Machine-learning estimates, not calculations

Q: What does ML-HSE06 give for a pair made of a tantalum dopant on a hafnium site and an interstitial manganese atom in monoclinic hafnium(IV) oxide (No. 14) (remark: shallow levels aren't counted)?
A: The (2+/1+) thermodynamic transition level above the valence band edge is 3.18 eV.

Q: What does ML-HSE06 give for a pair made of a fluorine dopant on a nitrogen site and an interstitial potassium atom in wurtzite gallium mononitride (remark: shallow levels aren't counted)?
A: The (3+/1+) thermodynamic transition level above the valence band edge is 1.99 eV.

Q: What does ML-HSE06 give for a pair made of a beryllium dopant on a lanthanum site and a titanium dopant on a lanthanum site in A-lanthanum sesquioxide (remark: shallow levels aren't counted)?
A: The (3−/4−) thermodynamic transition level above the valence band edge is 5.14 eV.

Q: What does ML-estimated HSE06 give for Ag on Al's site next to Ta on Al's site in wurtzite AlN (P63mc) (remark: shallow levels aren't counted)?
A: The (2+/1+) thermodynamic transition level above the valence band edge is 0.28 eV.

Q: What does ML-HSE06 give for Fe on B's site next to interstitial Fe in h-BN (P63/mmc)?
A: The E_bind ((Fe_B–Fe_i)′ formed from Fe_B′ + Fe_i^×, positive means attraction) is 1.41 eV.

Q: What does estimated HSE06 give for a pair made of a nitrogen dopant on an oxygen site and a silicon dopant on an oxygen site in monoclinic zirconium(IV) oxide (No. 14)?
A: The E_bind (neutral pair from neutral constituents, positive means attraction) is 2.96 eV.

Q: What does ML-HSE06 give for Au on C's site next to interstitial Be in 3C-SiC (F-43m) (remark: shallow levels aren't counted)?
A: The (0/1−) thermodynamic transition level above the valence band edge is 1.55 eV.

Q: What does ML-HSE06 give for interstitial Co next to interstitial Na in C (Fd-3m)?
A: The E_bind (neutral pair from neutral constituents, positive means attraction) is 2.31 eV.

Task: estimate the ML-estimated HSE06 result for a pair made of a hafnium dopant on a zinc site and a lithium dopant on an indium site in indium gallium zinc oxide (No. 10) (long-range-ordered alloy).
Answer: E_bind (Fermi level in the middle of the gap, positive means attraction) 1.45 eV

Q: What does ML-HSE06 give for a pair made of an antimony dopant on an aluminum site and a tellurium dopant on an oxygen site in theta-aluminum(III) oxide (remark: shallow levels aren't counted)?
A: The (4+/2+) thermodynamic transition level above the valence band edge is 0.57 eV.

Task: estimate the ML-estimated HSE06 result for interstitial Cl next to interstitial Li in diamond cubic Si (Fd-3m).
Answer: E_bind (neutral pair from neutral constituents, positive means attraction) 0.68 eV

Q: What does estimated HSE06 give for a pair made of an arsenic dopant on an oxygen site and a zirconium dopant on a lanthanum site in rhombohedral lanthanum aluminium oxide (No. 167)?
A: The E_bind ((As_O–Zr_La)^• formed from As_O^× + Zr_La^•, positive means attraction) is 0.69 eV.

Q: What does estimated HSE06 give for a pair made of an yttrium dopant on a molybdenum site and an interstitial chromium atom in molybdenite (moly disulfide) (No. 194)?
A: The E_bind ((Y_Mo–Cr_i)′ formed from Y_Mo′′ + Cr_i^•, positive means attraction) is 1.39 eV.

Q: What does estimated HSE06 give for a pair made of an iodine dopant on an oxygen site and a silicon-on-hafnium antisite defect in hafnium(IV) silicate (No. 141)?
A: The E_bind ((I_O–Si_Hf)′′ formed from I_O^× + Si_Hf′′, positive means attraction) is 2.08 eV.

Task: estimate the ML-predicted HSE06 result for a pair made of a silicon vacancy defect and an interstitial cobalt atom in zinc-blende Si0.5Ge0.5 (long-range-ordered alloy).
Answer: E_bind (Fermi level at the valence band maximum, positive means attraction) 0.72 eV

Q: What does estimated HSE06 give for a pair made of substitutional lanthanum and substitutional silicon in diamond-cubic germanium (No. 227)?
A: The E_bind (neutral pair from neutral constituents, positive means attraction) is 0.15 eV.

Task: estimate the ML-r2SCAN result for diffusion of the B_Ga-Vac_Ga complex in gallium monophosphide (No. 216) (zinc-blende, 3- charge state).
Answer: migration barrier 2.36 eV

Task: estimate the estimated HSE06 result for Te_i diffusion in tin(II) oxide (No. 129) (tetragonal, 2+ charge state).
Answer: migration barrier 0.96 eV

Q: What does ML-predicted HSE06 give for a pair made of a gallium dopant on a titanium site and a selenium dopant on an oxygen site in anatase titanium(IV) oxide (remark: shallow levels aren't counted)?
A: The (7+/5+) thermodynamic transition level above the valence band edge is 0.95 eV.

Q: What does ML-predicted HSE06 give for a pair made of an aluminum dopant on a zinc site and a phosphorus dopant on an oxygen site in wurtzite zinc monoxide (No. 186) (remark: shallow levels aren't counted)?
A: The (1+/0) thermodynamic transition level above the valence band edge is 0.82 eV.

Task: estimate the ML-estimated HSE06 result for a pair made of a beryllium dopant on an aluminum site and an interstitial cobalt atom in zinc-blende aluminium arsenide (No. 216).
Answer: E_bind ((Be_Al–Co_i)^× formed from Be_Al′ + Co_i^•, positive means attraction) 0.64 eV

Task: estimate the ML-HSE06 result for a pair made of an indium dopant on a gallium site and a tungsten dopant on a gallium site in zinc-blende gallium monoarsenide.
Answer: E_bind ((In_Ga–W_Ga)′ formed from In_Ga^× + W_Ga′, positive means attraction) 0.02 eV

Task: estimate the ML-HSE06 result for a pair made of a gallium dopant on a nitrogen site and an oxygen dopant on a nitrogen site in beta-trisilicon tetranitride.
Answer: E_bind (neutral pair from neutral constituents, positive means attraction) 1.39 eV

Task: estimate the ML-predicted r2SCAN result for diffusion of the Cl_O-Vac_O complex in magnesium monoxide (No. 225) (rock-salt, 1+ charge state).
Answer: migration barrier 4.63 eV

Task: estimate the ML-estimated HSE06 result for a pair made of a boron dopant on a tungsten site and a gallium dopant on a tungsten site in 2H-tungsten(IV) selenide (remark: shallow levels aren't counted).
Answer: (0/1−) thermodynamic transition level below the conduction band edge 1.09 eV

Q: What does ML-HSE06 give for a pair made of a molybdenum dopant on a copper site and an interstitial sodium atom in cuprite red copper oxide?
A: The E_bind ((Mo_Cu–Na_i)^• formed from Mo_Cu^× + Na_i^•, positive means attraction) is 0.06 eV.

Task: estimate the ML-predicted HSE06 result for B_i diffusion in disilicon dinitride oxide (No. 36) (orthorhombic, neutral charge state).
Answer: migration barrier 1.84 eV

Q: What does estimated HSE06 give for a pair made of a fluorine dopant on an oxygen site and a gallium dopant on a silicon site in zirconium(IV) silicate (No. 141) (remark: shallow levels aren't counted)?
A: The (0/2−) thermodynamic transition level below the conduction band edge is 0.63 eV.

Task: estimate the ML-r2SCAN result for C_i diffusion in indium monophosphide (No. 216) (zinc-blende, 4+ charge state).
Answer: migration barrier 1.76 eV

Task: estimate the ML-predicted HSE06 result for a pair made of a magnesium dopant on a gallium site and a nickel dopant on a gallium site in beta-gallium sesquioxide.
Answer: E_bind ((Mg_Ga–Ni_Ga)′′ formed from Mg_Ga′ + Ni_Ga′, positive means attraction) -0.38 eV

Q: What does ML-estimated HSE06 give for a pair made of a gallium dopant on a tellurium site and an interstitial potassium atom in zinc-blende cadmium(II) telluride?
A: The E_bind ((Ga_Te–K_i)^• formed from Ga_Te^× + K_i^•, positive means attraction) is 0.29 eV.

Q: What does ML-estimated r2SCAN give for Si migration by the interstitial mechanism in ZnTe (F-43m) (zinc-blende, charge 0)?
A: The migration barrier is 0.55 eV.